A fitted model's guesses for real and hypothetical materials (not first-principles results)

[ML-r2SCAN+rVV10] amorphous SiO2/Al2O3-doped ZrO2 (6.2 mol% SiO2 and 2.6 mol% Al2O3) (remark: a learned potential made the glass): ρ = 5.25 g cm⁻³
[ML-r2SCAN+rVV10 with HSE06 band edges] tetragonal FeNi (101)/cubic CaSe (100) (remark: this method failed a lab check): n-type SBH = 0.68 eV
[ML-r2SCAN+rVV10] monolayer ZrNCl on Hf(0001): unrelaxed W_sep = 1.07 J m-2
[ML-r2SCAN] Al2Si7C7N2 in R-3m: low-frequency dielectric constant = 10.1
[ML-r2SCAN+rVV10] β-MoTe2 (001) covered by fcc Au (111) (remark: this method failed a lab check): work of separation = 0.85 J m-2
[ML-r2SCAN] YRh2Ga in C2/m: incompressibility = 139 GPa
[ML-r2SCAN] Y2Ge3N4 in P-421m: average electron effective mass = 0.57 mₑ
[ML-r2SCAN+D3] amorphous Se67As29Sb4 (remark: a learned potential made the glass): predicted E_g (without band tails) = 1.59 eV
[ML-r2SCAN+rVV10 with HSE06 band edges] rhombohedral Bi2Te3 (0001) grown on monoclinic MgGeO3 (110): valence-band offset (Bi2Te3 minus MgGeO3) = 2.61 eV
[ML-r2SCAN with hybrid band edges] a-Si0.7P0.3O2.15/GaN gate stack (remark: a learned potential made the glass; this method failed a lab check): conduction-band offset (Si0.7P0.3O2.15 minus GaN) = 4.22 eV
[ML-r2SCAN] amorphous ZrO2-Ta2O5-HfO2-SiO2 (14.1 mol% HfO2, 12 mol% SiO2 and 8.7 mol% Ta2O5, balance ZrO2) (remark: a learned potential made the glass): static relative permittivity = 19.6
[ML-r2SCAN] ScCu4In in F-43m, single Cu ↔ In site swap, charge: 0: formation energy of a pair of neighbouring anti-site defects = 1.27 eV